Values estimated by a neural network:

crystal & symmetry & theory & density of states effective mass of holes [mₑ] \\
\hline
monoclinic RbAlAsPO₇ & P2₁/m & ML-r2SCAN meta-GGA & 7.3 \\
trigonal RbCsCrO₄ & P3̄ & ML-r2SCAN meta-GGA & 17.3 \\
orthorhombic Na₂SiP₂ & Ibam & ML-r2SCAN meta-GGA & 1.54 \\
triclinic C₁₄H₁₂CdN₆O₂S₂ & P1̄ & ML-r2SCAN+rVV10 & 8.4 \\
triclinic C₁₆H₁₁Ti₂OAs & P1̄ & ML-r2SCAN+rVV10 & 10.2 \\
monoclinic ZrCoO₃ & P2 & ML-r2SCAN+rVV10 & 12.0 \\
NaLiHfCl6 & P-31c & ML-r2SCAN+rVV10 & 12.4 \\
triclinic C₈H₈ClNO & P1̄ & ML-r2SCAN+rVV10 & 7.4 \\
rhombohedral Pb₂ZrTiO₆ & R3m & ML-r2SCAN meta-GGA & 1.31 \\
K3Zn18Sb3O22F10 & C2 & ML-r2SCAN meta-GGA & 6.8 \\
monoclinic TlNdPdO₃ & C2/m & ML-r2SCAN meta-GGA & 4.3 \\
Fe3(SeO3)2Cl2 & P-1 & ML-r2SCAN meta-GGA & 15.4 \\
monoclinic Cd₂P₂O₇ & C2/m & ML-r2SCAN meta-GGA & 2.92 \\
trigonal TlVPuO₆ & P3̄1c & ML-r2SCAN meta-GGA & 3.81 \\
C16H11Ta2OP & P-1 & ML-r2SCAN+rVV10 & 8.4 \\
hexagonal Ba₄SrRu₃O₁₂ & P6₃mc & ML-r2SCAN meta-GGA & 9.1 \\
hexagonal KSnP & P6₃mc & ML-r2SCAN+rVV10 & 1.44 \\
triclinic Mg₃V₄(AsO₄)₆ & P1̄ & ML-r2SCAN+U & 11.0 \\
triclinic Gd₂GeO₄(CO₃) & P1̄ & ML-r2SCAN meta-GGA & 6.7 \\
cubic LiBC₄N₄ & Fd3̄m & ML-r2SCAN meta-GGA & 21.3 \\
monoclinic MnS₃O₉ & Cm & ML-r2SCAN+U & 15.9 \\
monoclinic Ga₉H₇BrCl₂O₄ & P2₁ & ML-r2SCAN+rVV10 & 4.9 \\
orthorhombic LiNaNpSe₃ & Cmcm & ML-r2SCAN meta-GGA & 4.5 \\
orthorhombic MgRh₂O₄ & Pnma & ML-r2SCAN meta-GGA & 8.5 \\